Approximate values: calculated results with some random noise added.

This section concerns N_Ge or N_Si at the Si₀.₅Ge₀.₅/Si(110) interface (1.19×10¹⁴ per cm²) (remark: another sort of site lies lower; the alloy is an ordered stand-in), whose energy to transfer the dopant from the Si₀.₅Ge₀.₅ interior to the interface in approximate hybrid DFT (HSE06) is about -0.04 eV.
For a system consisting of Tl_Ge or Tl_Si at the Si₀.₅Ge₀.₅/Si(110) interface (0.6×10¹⁴ per cm²) (remark: the alloy is an ordered stand-in), the approximate DFT (r2SCAN) energy to transfer the dopant from the Si₀.₅Ge₀.₅ interior to the interface is 0.0 eV.
The table lists the approximate DFT (r2SCAN) energy to transfer the dopant from the GaN interior to the interface for C in place of N at the interface of Al0.25Ga0.75N on GaN(0001) (2.85×10¹⁴ per cm²) as about 0.02 eV.
The entry for Cu_i at the Si₀.₅Ge₀.₅/Si(111) heterointerface (1.95×10¹⁴ per cm²) (remark: another sort of site lies lower; the alloy is an ordered stand-in) records the approximate DFT (r2SCAN) segregation energy from bulk Si as about 0.00 eV.
